Surrogate-model predictions

{"compound": "Ir(001) on BN(0001) (layered boron nitride structure)", "method": "ML-predicted r2SCAN+rVV10", "remark": "this method failed its lab check", "work of separation [J/m²]": 0.57}
{"compound": "FeNi3(100) on LaSn3(100)", "method": "ML-predicted r2SCAN+rVV10", "work of separation [J/m²]": 3.33}
{"compound": "Ni2Ge(101) on IrO2(100)", "method": "ML-predicted r2SCAN+rVV10", "work of separation [J/m²]": 2.32}
{"compound": "NiAl(110) on LaCu2(10-11)", "method": "ML-predicted r2SCAN+rVV10", "work of separation [J/m²]": 2.54}
{"compound": "Ag2F(10-10) on CrN(100)", "method": "ML-predicted r2SCAN+rVV10", "remark": "this method failed a lab check: work of separation", "work of separation [J/m²]": 2.32}
{"compound": "MgTi2O5(001) on Si2N2O(100)", "method": "ML-predicted r2SCAN+rVV10", "work of separation [J/m²]": 2.78}
{"compound": "Ti2GaN(0001) on LiC(101)", "method": "ML-predicted r2SCAN+rVV10", "remark": "this method failed a lab check: work of separation", "work of separation [J/m²]": 3.15}
{"compound": "P6/mmm SrPd5(10-10) on P6322 Ni3N(0001)", "method": "ML-predicted r2SCAN+rVV10", "work of separation [J/m²]": 3.8}
{"compound": "NbB2(10-11) on GeF2(011)", "method": "ML-predicted r2SCAN+rVV10", "remark": "this method failed a lab check: work of separation", "work of separation [J/m²]": 0.8}
{"compound": "Fm-3m ZrB12(100) on Fd-3m TiW(100) [bcc (100)]", "method": "ML-predicted r2SCAN+rVV10", "work of separation [J/m²]": 5.32}
{"compound": "CoGe(100) on Al(111)", "method": "ML-predicted r2SCAN+rVV10", "work of separation [J/m²]": 2.75}
{"compound": "Sc2C(0001) on VB2(10-12)", "method": "ML-predicted r2SCAN+rVV10", "work of separation [J/m²]": 3.38}
{"compound": "Fd-3m Ca2Ta2O7(100) on Pnma Sr3GeO(010)", "method": "ML-predicted r2SCAN+rVV10", "work of separation [J/m²]": 2.51}
{"compound": "SrMg2As2(10-11) on InGaZnO4(11-20)", "method": "ML-predicted r2SCAN+rVV10", "work of separation [J/m²]": 1.23}
{"compound": "ScSi(001) on FeCo(110)", "method": "ML-predicted r2SCAN+rVV10", "work of separation [J/m²]": 3.13}
{"compound": "GeAsSe(001) on ferroelectric orthorhombic HfO2(100)", "method": "ML-predicted r2SCAN+rVV10", "work of separation [J/m²]": 0.47}